Crystal & Functional & Remark & Result \\
\hline
KTa0.5Sb0.5O3/BaZr0.75Hf0.25O3 on SrTiO3(001) & an ML model of a dielectric-dependent hybrid + SOC & this method failed a lab check & valence band discontinuity ΔE$_{v}$ (positive if higher in KTa$_{0.5}$Sb$_{0.5}$O$_{3}$) -0.4 eV \\
La0.5Y0.5Al0.25Ga0.75O3/Ba0.5Sr0.5TiO3 on La0.5Bi0.5Al0.25Sc0.75O3(001) & an ML model of a dielectric-dependent hybrid + SOC & this method failed a lab check & valence band discontinuity ΔE$_{v}$ (positive if higher in La$_{0.5}$Y$_{0.5}$Al$_{0.25}$Ga$_{0.75}$O$_{3}$) -0.4 eV \\
junction between BaTiO$_{3}$ and NaSbO$_{3}$, pseudomorphic on K$_{0.5}$Ag$_{0.5}$Ta$_{0.75}$Sb$_{0.25}$O$_{3}$(001) & an ML model of a dielectric-dependent hybrid + SOC & this method failed a lab check & valence band discontinuity ΔE$_{v}$ (positive if higher in BaTiO$_{3}$) 0.9 eV \\
junction between β-In$_{0.5}$Ga$_{1.5}$O$_{3}$ and β-Al$_{0.75}$In$_{0.25}$GaO$_{3}$, pseudomorphic on β-Al$_{1.25}$Ga$_{0.75}$O$_{3}$($\bar{2}$01) & an ML model of a dielectric-dependent hybrid + SOC & this method failed a lab check & valence band discontinuity ΔE$_{v}$ (positive if higher in β-In$_{0.5}$Ga$_{1.5}$O$_{3}$) 0.3 eV \\
junction between BiScO$_{3}$ and Ca$_{0.5}$Pb$_{0.5}$ZrO$_{3}$, pseudomorphic on SrTiO$_{3}$(001) & an ML model of a dielectric-dependent hybrid + SOC & this method failed a lab check & valence band discontinuity ΔE$_{v}$ (positive if higher in BiScO$_{3}$) -0.2 eV \\
β-Ga2O3/β-Al1.5In0.5O3 on β-Ga2O3(001) & an ML model of a dielectric-dependent hybrid + SOC & this method failed a lab check & valence band discontinuity ΔE$_{v}$ (positive if higher in β-Ga$_{2}$O$_{3}$) 0.3 eV \\
junction between AgNbO$_{3}$ and CaTiO$_{3}$, pseudomorphic on SrTiO$_{3}$(001) & an ML model of a dielectric-dependent hybrid + SOC & this method failed a lab check & valence band discontinuity ΔE$_{v}$ (positive if higher in AgNbO$_{3}$) 0.9 eV \\
K0.5Na0.5TaO3/SrSnO3 on BiLuO3(001) & an ML model of a dielectric-dependent hybrid + SOC & this method failed a lab check & valence band discontinuity ΔE$_{v}$ (positive if higher in K$_{0.5}$Na$_{0.5}$TaO$_{3}$) 0.6 eV \\
junction between β-Al$_{1.25}$In$_{0.25}$Ga$_{0.5}$O$_{3}$ and β-AlIn$_{0.25}$Ga$_{0.75}$O$_{3}$, pseudomorphic on β-Al$_{1.5}$Ga$_{0.5}$O$_{3}$(010) & an ML model of a dielectric-dependent hybrid + SOC & this method failed a lab check & valence band discontinuity ΔE$_{v}$ (positive if higher in β-Al$_{1.25}$In$_{0.25}$Ga$_{0.5}$O$_{3}$) -0.1 eV \\
junction between Ba$_{0.5}$Pb$_{0.5}$Ti$_{0.75}$Ge$_{0.25}$O$_{3}$ and CaSnO$_{3}$, pseudomorphic on KTa$_{0.5}$Nb$_{0.5}$O$_{3}$(001) & an ML model of a dielectric-dependent hybrid + SOC & this method failed a lab check & valence band discontinuity ΔE$_{v}$ (positive if higher in Ba$_{0.5}$Pb$_{0.5}$Ti$_{0.75}$Ge$_{0.25}$O$_{3}$) 1.5 eV \\
junction between β-AlGaO$_{3}$ and β-Al$_{0.75}$In$_{0.25}$GaO$_{3}$, pseudomorphic on β-Al$_{0.5}$In$_{0.25}$Ga$_{1.25}$O$_{3}$(010) & an ML model of a dielectric-dependent hybrid + SOC & this method failed a lab check & valence band discontinuity ΔE$_{v}$ (positive if higher in β-AlGaO$_{3}$) 0.0 eV \\
junction between KTaO$_{3}$ and PbHf$_{0.5}$Ti$_{0.5}$O$_{3}$, pseudomorphic on LaGaO$_{3}$(001) & an ML model of a dielectric-dependent hybrid + SOC & this method failed a lab check & valence band discontinuity ΔE$_{v}$ (positive if higher in KTaO$_{3}$) -1.3 eV \\
junction between BaSnO$_{3}$ and KTaO$_{3}$, pseudomorphic on Ba$_{0.5}$Sr$_{0.5}$TiO$_{3}$(001) & an ML model of a dielectric-dependent hybrid + SOC & this method failed a lab check & valence band discontinuity ΔE$_{v}$ (positive if higher in BaSnO$_{3}$) -0.3 eV \\
BiAl0.25Sc0.75O3/Ba0.5Sr0.5Zr0.75Sn0.25O3 on KTaO3(001) & an ML model of a dielectric-dependent hybrid + SOC & this method failed a lab check & valence band discontinuity ΔE$_{v}$ (positive if higher in BiAl$_{0.25}$Sc$_{0.75}$O$_{3}$) 1.4 eV \\
junction between BaTiO$_{3}$ and PbHf$_{0.5}$Ti$_{0.5}$O$_{3}$, pseudomorphic on NaTaO$_{3}$(001) & an ML model of a dielectric-dependent hybrid + SOC & this method failed a lab check & valence band discontinuity ΔE$_{v}$ (positive if higher in BaTiO$_{3}$) -0.8 eV \\
junction between Sr$_{0.5}$Pb$_{0.5}$Sn$_{0.75}$Ti$_{0.25}$O$_{3}$ and K$_{0.5}$Ag$_{0.5}$TaO$_{3}$, pseudomorphic on AgNbO$_{3}$(001) & an ML model of a dielectric-dependent hybrid + SOC & this method failed a lab check & valence band discontinuity ΔE$_{v}$ (positive if higher in Sr$_{0.5}$Pb$_{0.5}$Sn$_{0.75}$Ti$_{0.25}$O$_{3}$) 0.6 eV \\
junction between KTaO$_{3}$ and Ba$_{0.5}$Ca$_{0.5}$TiO$_{3}$, pseudomorphic on Sr$_{0.5}$Pb$_{0.5}$SnO$_{3}$(001) & an ML model of a dielectric-dependent hybrid + SOC & this method failed a lab check & valence band discontinuity ΔE$_{v}$ (positive if higher in KTaO$_{3}$) -0.2 eV \\
β-Al1.25Ga0.75O3/β-Al0.75Ga1.25O3 on β-Al0.5Ga1.5O3(−201) & an ML model of a dielectric-dependent hybrid + SOC & this method failed a lab check & valence band discontinuity ΔE$_{v}$ (positive if higher in β-Al$_{1.25}$Ga$_{0.75}$O$_{3}$) -0.2 eV \\
junction between β-Ga$_{2}$O$_{3}$ and β-Al$_{0.5}$In$_{0.5}$GaO$_{3}$, pseudomorphic on β-Al$_{1.25}$In$_{0.5}$Ga$_{0.25}$O$_{3}$(001) & an ML model of a dielectric-dependent hybrid + SOC & this method failed a lab check & valence band discontinuity ΔE$_{v}$ (positive if higher in β-Ga$_{2}$O$_{3}$) -0.2 eV \\
junction between β-Al$_{0.5}$In$_{0.25}$Ga$_{1.25}$O$_{3}$ and β-Lu$_{2}$O$_{3}$, pseudomorphic on β-Al$_{0.75}$Ga$_{1.25}$O$_{3}$(010) & an ML model of a dielectric-dependent hybrid + SOC & this method failed a lab check & valence band discontinuity ΔE$_{v}$ (positive if higher in β-Al$_{0.5}$In$_{0.25}$Ga$_{1.25}$O$_{3}$) -0.5 eV \\
junction between KSbO$_{3}$ and La$_{0.5}$Bi$_{0.5}$Al$_{0.25}$Sc$_{0.75}$O$_{3}$, pseudomorphic on BiScO$_{3}$(001) & an ML model of a dielectric-dependent hybrid + SOC & this method failed a lab check & valence band discontinuity ΔE$_{v}$ (positive if higher in KSbO$_{3}$) -1.1 eV \\
Ba0.5Pb0.5HfO3/Ba0.5Ca0.5ZrO3 on PrScO3(001) & an ML model of a dielectric-dependent hybrid + SOC & this method failed a lab check & valence band discontinuity ΔE$_{v}$ (positive if higher in Ba$_{0.5}$Pb$_{0.5}$HfO$_{3}$) 1.0 eV \\
junction between Na$_{0.5}$Ag$_{0.5}$TaO$_{3}$ and BiInO$_{3}$, pseudomorphic on PbSn$_{0.5}$Ti$_{0.5}$O$_{3}$(001) & an ML model of a dielectric-dependent hybrid + SOC & this method failed a lab check & valence band discontinuity ΔE$_{v}$ (positive if higher in Na$_{0.5}$Ag$_{0.5}$TaO$_{3}$) -0.4 eV \\
junction between KTaO$_{3}$ and SrZr$_{0.25}$Hf$_{0.75}$O$_{3}$, pseudomorphic on La$_{0.5}$Y$_{0.5}$ScO$_{3}$(001) & an ML model of a dielectric-dependent hybrid + SOC & this method failed a lab check & valence band discontinuity ΔE$_{v}$ (positive if higher in KTaO$_{3}$) 0.3 eV \\